Estimated by a model fitted to DFT

surrogate HSE06 gives a complex of P at a site normally held by O and one Li atom in an interstitial position at nearest-neighbour separation in α-quartz SiO2 an association energy for P_O(+1) + Li_i(+1) → P_O–Li_i(+2) of -0.95 eV.
ML-estimated HSE06 gives a vacancy on the Zr site next to an extra, interstitial Cr atom in monoclinic ZrO2 a binding energy of the +2 complex of 3.2 eV.
ML-estimated HSE06 predicts that a complex of the Sn-on-C substitution and a single Cu interstitial at nearest-neighbour separation in cubic diamond (C) (remark: shallow levels aren't counted) has a +1/0 thermodynamic level below the CBM of 1.9 eV.
ML-predicted HSE06 gives In on Ga's site next to interstitial Mn in zinc-blende GaAs a binding energy with pair and constituents neutral of 0.07 eV.
estimated HSE06 predicts that the C interstitial as a nearest neighbour of the Mn-on-Si substitution in diamond cubic Si has a pair binding energy at total charge 0 of 1.36 eV.
ML-predicted HSE06 predicts that Si on Al's site next to Sr on Al's site in wurtzite AlN (P63mc) has a pair binding energy for a Fermi level at the valence band's top of -0.15 eV.
estimated HSE06 gives Si on Hf's site next to interstitial Mn in monoclinic HfO2 (P21/c) (remark: shallow levels aren't counted) a transition level above valence band (0/-1) of 4.24 eV.
surrogate HSE06 gives B on Al's site next to N on O's site in α-Al2O3 (R-3c) a defect-pair binding energy for B_Al(0) + N_O(+3) → B_Al–N_O(+3) of 2.76 eV.
surrogate HSE06 gives a nearest-neighbor pair of a Fe_i interstitial and a Si atom occupying a N site in h-BN (P63/mmc) a binding energy with pair and constituents neutral of 3.22 eV.
surrogate HSE gives Al at the C position next to vanadium at the Si position in 4H-SiC a complex binding energy for (Al_C-vanadium_Si) (q = +2) from Al_C (q = +1) + vanadium_Si (q = +1) (energy cost of separating the pair) of 0.79 eV.
ML-HSE06 predicts that the nearest-neighbour pair of the Re_W substitutional defect and Ti substituting for W in 2H-WSe2 (P63/mmc) has a pair binding energy (Re_W(+1) + Ti_W(-2) → Re_W–Ti_W(-1)) of 0.81 eV.
ML-predicted HSE06 predicts that substitutional Sr on the Ga site immediately neighbouring the K_Ga substitutional defect in wurtzite GaN has a defect-pair binding energy for K_Ga(-1) + Sr_Ga(-1) → K_Ga–Sr_Ga(-2) of 0.11 eV.
ML-estimated r2SCAN gives the Fe_Ti–V_Ti complex with charge -3 in TiO2 (anatase) an activation energy for migration of 2.2 eV.
surrogate HSE06 predicts that a complex of Ba substituting for Zn and Mg in place of one In atom in InGaZnO4 (P2/m) (an ordered alloy) has a stabilization energy of the pair in Ba_Zn(0) + Mg_In(0) → Ba_Zn–Mg_In(0) of 0.6 eV.
surrogate HSE06 predicts that Ca on Zr's site next to Mg on Hf's site in Hf0.5Zr0.5O2 in hafnia's polar orthorhombic form, with Hf and Zr in alternate (001) planes has an association energy for Ca_Zr(0) + Mg_Hf(-2) → Ca_Zr–Mg_Hf(-2) of 0.82 eV.
ML-predicted HSE06 predicts that the H_i-Ni_i complex in germanium (remark: shallow levels aren't counted) has a ε(+1/-1) above the valence band maximum of 0.32 eV.